Estimated by a model fitted to DFT

At the ML-HSE06 level, P on the Zn sublattice paired with the W-on-Ga substitution at nearest-neighbour distance in InGaZnO4 [P2/m] (an ordered alloy) (remark: shallow levels aren't counted) shows a E(+2/+1) − E_VBM of 2.93 eV.
According to ML-r2SCAN, Fe hopping via vacancies in Pt [Fm-3m] (fcc, on Pt's site, paired with a vacancy of Pt) has a migration barrier of 1.28 eV.
At the ML-r2SCAN level, substitutional Ni on the Ta sublattice diffusing with a Ta vacancy in rock-salt TaC shows a kinetic barrier to long-range diffusion of 4.04 eV.
According to ML-HSE06, interstitial F next to interstitial O in zinc-blende ZnS [F-43m] has a fixed-charge binding energy (q = +1) of 0.73 eV.
According to ML-predicted HSE06, the Br_O-C_O complex in monoclinic Ga2O3 has a binding energy (positive if they attract) (Br_O(+1) + C_O(-2) → Br_O–C_O(-1)) of 1.28 eV.
At the surrogate HSE06 level, the 1NN complex of substitutional Si on the N site with the Ge_Ga substitutional defect in wurtzite GaN shows a binding energy (positive if they attract) (Ge_Ga(+1) + Si_N(0) → Ge_Ga–Si_N(+1)) of 0.49 eV.
According to surrogate HSE06, C on Si's site next to vanadium (V, which isn't a vacancy) on C's site in 3C-SiC [F-43m] (remark: shallow levels aren't counted) has a (1+/2+) double donor level below the conduction band of 1.68 eV.
At the surrogate HSE06 level, a nearest-neighbor pair of scandium at a boron site and substitutional chlorine on the nitrogen sublattice in zinc-blende BN shows a defect-pair binding energy for Cl_N(0) + Sc_B(0) → Cl_N–Sc_B(0) of 0.82 eV.
According to ML-HSE06, the P_In-Fe_i complex in zinc-blende InP has an energy lowering upon pairing, P_In(+2) + Fe_i(0) → P_In–Fe_i(+2) of 0.49 eV.
At the ML-HSE06 level, a missing Mo atom beside Y on the Mo site in 2H-MoS2 (remark: shallow levels aren't counted) shows a ε(0/-1) referenced to the valence band edge of 0.06 eV.
At the ML-estimated HSE06 level, the nearest-neighbour configuration of the H interstitial and As on the O sublattice in o-HfO2 [Pca21] shows a binding energy (positive if they attract) (Fermi level at the host's own trapped hole's level) of -1.77 eV.
According to estimated HSE06, Bi in place of one Si atom paired with a Cu atom at an interstitial site in silicon has a binding energy of the +1 complex of 0.02 eV.